Rough figures, taken from calculations and perturbed at random

At the approximate HSE06 level, Ta in place of one Hf atom beside Al at a Hf site in monoclinic HfO2 in P21/c shows a Fermi-level-dependent binding energy at mid-gap of 0.41 eV.
At the approximate HSE06 level, oxygen in place of one carbon atom paired with a V_Si vacancy in 4H-SiC shows a 0/-1 level relative to the VBM of 1.93 eV.